{"formula": "tetragonal CaIn2Sn (1 1 2)", "sg": "#123", "xc": "ML-DFT (r2SCAN)", "specific surface energy [J/m^2]": 0.52}
{"formula": "hexagonal BaPdSn (21-30)", "sg": "#187", "xc": "ML-r²SCAN+rVV10", "E_vac − EF [eV]": 3.17}
{"formula": "zirconium carbide–O-terminated diamond(001) interface", "xc": "ML-DFT (r2SCAN)", "interfacial energy per unit area (γ_int) [J/m^2]": -3.48}
{"formula": "cadmium selenide/AlGaSb (68.75% Al) interface, strained to InAs (001)", "xc": "ML-HSE06 + spin-orbit coupling", "remark": "this method failed a lab check", "conduction band lineup (second layer measured from the first layer) [eV]": 1.25}
{"formula": "non-crystalline Co59B18Ta17Si6", "xc": "ML-DFT (r2SCAN)", "remark": "a learned potential made the glass", "formation energy per atom [eV atom⁻¹]": -0.10}
{"formula": "monoclinic PdTe5 (0 1 1)", "sg": "#10", "xc": "ML-r²SCAN+rVV10", "E_vac − EF [eV]": 4.83}
{"formula": "amorphous Ta93Si7 oxynitride with 39% N", "xc": "ML-r²SCAN+rVV10", "remark": "a learned potential made the glass", "formation energy per atom [eV atom⁻¹]": -2.30}
{"formula": "trigonal Hf15Zr3Sc10In18Cu6", "sg": "#156", "xc": "ML-DFT (r2SCAN)", "bulk modulus B [GPa]": 99}